ML-PBEsol gives Nb4As5 in P6/mmm a formation energy of -0.6 eV per atom.
ML-HSE06 gives Sc6CoS8 in Fm-3m an estimated band gap of 0.0 eV.